* CaRbPO4 (space group Cmcm): ML-r²SCAN m_h 3.21 m_e
* orthorhombic Ta₂B₃O₁₂ (space group Pbcn, No. 60), (100) slab: ML-RPBE adsorption energy of CH₃ calculated with the RPBE functional -0.15 eV
* In0.25Ga0.75As/In0.75Ga0.25As0.125P0.875 on In0.125Al0.875As(001): ML-HSE06 + spin-orbit coupling (remark: this method failed a lab check) band offset VBM(In₀.₂₅Ga₀.₇₅As) − VBM(In₀.₇₅Ga₀.₂₅As₀.₁₂₅P₀.₈₇₅) 0.37 eV
* monoclinic Ga₂Ag₂TeSe₃ (space group C2, No. 5), substitutional arsenic impurity at the selenium site, at the defect's most favorable μ limit: ML-r²SCAN+rVV10 with HSE06 band edges (remark: further charges may be stable) defect formation energy with E_F halfway between the VBM and CBM 0.72 eV
* DyCl₃(001)/YVO₄(100) interface: ML-r²SCAN+rVV10 with HSE06 band edges (remark: 4f levels left out) band offset VBM(DyCl₃) − VBM(YVO₄) 0.74 eV
* orthorhombic WMnO₄ (space group Cmmm, No. 65), (010) slab, from the bulk band edges: ML-r²SCAN+U ionization energy 5.69 eV
* tetragonal Cd₃Mg₉SbTe₁₀I (space group P4̄2m, No. 111), (112) slab: ML-r²SCAN+rVV10 ionization energy 5.48 eV
* amorphous Si46Al40La14 oxide: ML-HSE (remark: a learned potential made the glass) predicted electronic band gap taking tail states into account 5.60 eV
* cubic Bi₂Mg₆PN (space group Fm3̄m, No. 225), (311) slab, from the bulk band edges: ML-r²SCAN ionization energy 4.48 eV
* hexagonal BAl₆Sb₇ (space group P6₃, No. 173): ML-r²SCAN+rVV10 bulk modulus 59 GPa
* melt-quenched amorphous Al₀.₉₁Ti₀.₀₉O₁.₅₄: ML-r²SCAN with HSE06's shift (remark: a learned potential made the glass; this method failed a lab check) predicted Tauc gap 4.31 eV
* triclinic Ni₃ZnBa₆Se₆F₈ (space group P1̄, No. 2): ML-HSE electronic part of the relative permittivity (ε_el) 4.71
* MgNbSe3 (space group P-1): ML-HSE predicted bandgap energy 0.29 eV
* hexagonal Bi₂HfY₂Se (space group P6₃/mmc, No. 194), (213̄0) slab: ML-r²SCAN surface formation energy 0.82 J m-2
* R-3m BaGeF6(01-12) on I-42d CuAlSe2(110): ML-r²SCAN+rVV10 (remark: this method failed a lab check) work per unit area to separate the interface into two free surfaces 0.48 J m-2
* film of Ti₃Al(101̄0) on TiP₂S₆(100): ML-r²SCAN+rVV10 (remark: this method failed a lab check) work per unit area to separate the interface into two free surfaces 3.09 J m-2
* tetragonal Sn₄AlPd₁₅ (space group P4/mmm, No. 123): ML-r²SCAN ω_p 2.48 eV
* orthorhombic Ga₃Al₂Sb₃As₂ (space group Imm2, No. 44): ML-r²SCAN+rVV10 bulk modulus 63 GPa
* melt-quenched amorphous As₀.₁Sb₀.₀₉Te₀.₈₁: ML-r²SCAN with HSE06's shift (remark: a learned potential made the glass; this method failed a lab check) predicted Tauc gap 0.52 eV
* tetragonal Ga₂MgHg₄Te₈ (space group I4̄m2, No. 119): ML-r²SCAN+rVV10 predicted bandgap energy 0.57 eV
* hexagonal LuRbTe₂ (space group P6₃/mmc, No. 194): ML-r²SCAN isotope-pure κ_ph at T = 300 K, averaged over directions (BTE, r2SCAN) 2.26 W/m-K
* tetragonal Al₂CdSe₄ (space group I4̄, No. 82): ML-r²SCAN and r²SCAN+rVV10 electronic part of the relative permittivity (ε_el) 5.56
* orthorhombic VO₅As (space group Pna2₁, No. 33): ML-r²SCAN (remark: without LO-TO splitting) highest Γ-point phonon frequency 1058 cm^-1
* C13H11NOPo (space group P21): ML-r²SCAN+rVV10 m_h 5.2 m_e